Estimates, from a fitted model

For each compound: ML-estimated formation energy [eV/atom]; ML-estimated volume per atom [Å³ per atom]; ML-estimated coefficient of thermal conductivity [W/(m K)]; ML-estimated Debye temperature θ_D [K]
SrCo$_{2}$ 0.11, 18.01, 13.2, 237
Ho$_{5}$Sb$_{3}$ -1.10, 26.9, 6.2, 225
NaH3F4 -2.04, 10.98, 2.72, 306
PdMo (Pmma) -0.08, 14.81, 40.9, 405
MgH2WO5 -2.04, 11.20, 2.45, 373
MgSeO$_{4}$ -1.67, 12.03, 5.2, 482
Cu$_{3}$Se$_{2}$Au -0.16, 17.57, 0.65, 182
EuBr$_{3}$ -2.03, 30.1, 1.14, 149
Zn$_{3}$BiBr$_{9}$ -0.96, 31.0, 0.55, 133
Nb$_{6}$Ag$_{3}$O$_{4}$ -1.23, 14.07, 15.8, 358
K$_{3}$WO$_{3}$N (Pmn2$_{1}$) -1.78, 19.92, 1.38, 231
InCl$_{3}$ -1.40, 26.5, 1.69, 166
PrAlSe$_{3}$ -1.66, 24.6, 0.86, 251
N$_{2}$Ga$_{5}$ (P4/mbm) -0.16, 14.98, 12.1, 382
PdSb$_{3}$ -0.28, 24.7, 12.1, 210
Cs3NdF6 -3.49, 24.2, 0.87, 177
BiSBr$_{0.62}$I$_{0.38}$ -0.51, 27.9, 0.68, 144
BaSbF$_{7}$ -3.08, 14.90, 1.74, 263
GdCr$_{2}$ 0.06, 18.13, 7.7, 269
RbLaBr$_{4}$ -2.24, 35.0, 0.70, 147
SnPb (P6$_{3}$/mmc) -0.03, 29.6, 28.2, 133
CdV$_{4}$O$_{11}$ -2.26, 13.19, 2.12, 407
LaO4 -2.01, 13.67, 2.63, 344
KCl$_{2}$ -1.49, 29.7, 1.16, 178